Rough figures, taken from calculations and perturbed at random.

Approximate r2SCAN single-vacancy formation energy for the Si–vacancy pair moving on the Rh sublattice in cubic rhodium metal (Fm-3m, fcc): 1.7 eV.
For P63/mmc Ti2InN(0001) on F-43m AgI(111)B (remark: this method failed a lab check: a barrier's change between two metals on one substrate), the approximate r2SCAN+rVV10 with HSE06 band edges Schottky barrier Φ_p is 1.30 eV.
Next is In0.4375Al0.1875Ga0.375As/Ga0.0625In0.9375P, strained to GaAs (001), where approximate HSE06+SOC puts the valence band offset ΔE_v (positive if lower in the second layer) at 0.5 eV.
For interstitial H diffusion in cubic niobium (Im-3m, bcc), approximate r2SCAN gives the energy barrier for three-dimensional migration as 0.75 eV.
For Sb replacing Ge or Si at the interface between Si0.75Ge0.25 and the Si(001) substrate (impurity sheet density 1.69×10¹⁴ cm⁻²) (remark: the alloy is an ordered stand-in), the E_seg (from bulk Si) expected from approximate r2SCAN is -0.07 eV.
We consider substitutional Cl on the C site complexed with a C monovacancy (Cl_C–V_C) in 4H-silicon carbide (remark: Cl_C–v_C(0) has rearranged away from the named sites), for which the approximate HSE06 complex binding energy (energy released on pairing) for neutral pair from neutral constituents is about 3.4 eV.
In approximate PBE0, the transition level (−1/−3) above E_v associated with substitutional N on the O site complexed with substitutional W on the Hf site (N_O–W_Hf) in monoclinic ordered Hf0.5Zr0.5O2 (Pc, modeled as an ordered alloy) (remark: a level of N_O–W_Hf may be missing) is about 6.12 eV.
With exchange and correlation described by approximate HSE06, the complex binding energy (energy released on pairing) for Fermi level at the conduction band minimum for C on Ga's site next to O on N's site in wurtzite GaN (P63mc) is 0.98 eV.
System: La on Al's site next to Zn on Al's site in α-Al2O3 (R-3c); functional: approximate r2SCAN; donor level (+1/0) above E_v: about 0.66 eV.
The value we adopt for the approximate r2SCAN metastable donor level (+1/0) above E_v of Ga on Sn's site next to a vacancy of O in alpha-SnO (P4/nmm) is about 1.01 eV.
With the approximate r2SCAN functional, the ΔE_m for migration in the (0 0 1) plane for the Cr–vacancy pair moving on the Ta sublattice in hexagonal tantalum nitride (P-6m2, WC-type) works out to 3.2 eV.
In the approximate HSE06+SOC description of MgSe0.125S0.875/zinc selenide, strained to GaAs (001), the conduction band offset ΔE_c (positive if lower in the first layer) is -0.28 eV.
